Surrogate-model predictions

At the ML-estimated HSE06 level, a nearest-neighbor pair of niobium at an indium site and substitutional arsenic on the phosphorus sublattice in ZB InP shows a binding energy (positive if they attract) (between neutral defects) of 0.23 eV. According to ML-estimated HSE06, a C atom occupying an In site next to a S_O substitution in bixbyite In2O3 in Ia-3 has a binding energy (positive if they attract) (Fermi level at the conduction band's bottom) of 1.6 eV. According to surrogate r2SCAN, Se(i) carrying total charge 0 in zinc-blende GaSb has a hopping barrier for long-range diffusion of 0.76 eV. At the surrogate HSE06 level, Sn on Zn's site next to interstitial Li in B4 ZnO (remark: shallow levels aren't counted) shows an energy of the +3/+1 transition above the valence band top of 1.92 eV.